Estimates, from a fitted model

# ML-estimated fundamental gap [eV]
EuSc2Se3.5Te0.5, 1.27
Cu1.6Mg0.4O, 2.15
Cs2CdGe2.97Si0.03Se8, 2.28
Hf0.85Ti0.15S2, 1.46
MoHg3(SeF3)2, 2.89
BaLi0.9Ag0.1F3, 6.82
hexagonal KSr0.5Cd0.5CO3F (P-6m2), 5.53
Sc1.94Y0.06P3N7, 3.77
CdTe0.25Se0.75, 1.49
SrTa0.95Nb0.05O2N, 2.13
Mg2.95Ba0.05CdTe4, 2.73
Nb2SnPS10, 1.74
Al0.37In0.63As, 1.25
Hg0.7Cd0.3S, 1.23
Cu0.58Al1.42Se1.9, 2.54
ErCBiO5, 3.48
CsPr0.04Nd0.96CdSe3, 2.47
RbPr1.1Nd0.9CuS4, 1.89
Zn2Si2AsP3, 2.01
Ge0.96Sb0.04, 0.58
BeSi2HgAs4, 1.57
Co0.14Zn0.86O, 3.24
Cs3Cr2PS11, 1.69
BaEuMnGe2S6O, 2.56